Machine-learning estimates, not calculations

Formula  Theory  Remark  Interfacial work of separation [J m-2]
SrGa4(103) (I4/mmm)/Ni3Se2(10-11) (R32)  ML-predicted r2SCAN+rVV10  -  1.14
I4/mmm NbPd3(112) on P63/mmc WSe2(0001)  ML-predicted r2SCAN+rVV10  this method failed a lab check: work of separation  1.11
Pm-3m TiRe(110) on R-3m AgInO2(01-12)  ML-predicted r2SCAN+rVV10  this method failed a lab check: work of separation  2.89
PtTe(0001) (R-3m)/Sr2Sn(101) (Pnma)  ML-predicted r2SCAN+rVV10  this method failed a lab check: work of separation  1.32
FePd(101) (P4/mmm)/W(111) (Pm-3n)  ML-predicted r2SCAN+rVV10  -  4.49
P63/mmc SrAgP(10-10) on Fd-3m ZnGa2O4(110)  ML-predicted r2SCAN+rVV10  -  0.98
MoB2(10-14) (R-3m)/CsN3(110) (I4/mcm)  ML-predicted r2SCAN+rVV10  this method failed a lab check: work of separation  0.36
TiAl3(001) (I4/mmm)/MoO3(100) (Pnma)  ML-predicted r2SCAN+rVV10  this method failed a lab check: work of separation  3.1
Ag2F(10-10) (P-3m1)/ZrAl3(001) (I4/mmm)  ML-predicted r2SCAN+rVV10  -  2.99
P63/mmc Ti(0001) on Pm-3m RuAl(110)  ML-predicted r2SCAN+rVV10  -  5.09
SrGa4(112) (I4/mmm)/Pd(100) (Fm-3m)  ML-predicted r2SCAN+rVV10  -  3.53
NbN(10-10) (P-6m2)/YNi2(110) (Fd-3m)  ML-predicted r2SCAN+rVV10  -  3.3
Pm-3m PrB6(111) on P42/mnm TaO2(100)  ML-predicted r2SCAN+rVV10  -  1.6
Pmn21 WTe2(001) on Pm-3m HoRh(110)  ML-predicted r2SCAN+rVV10  -  1.29
Y2C(0001) (R-3m)/Ti2N(110) (P4_2/mnm)  ML-predicted r2SCAN+rVV10  -  2.24
I41/amd ZrSiO4(100) on R-3m CaCN2(01-12)  ML-predicted r2SCAN+rVV10  -  0.81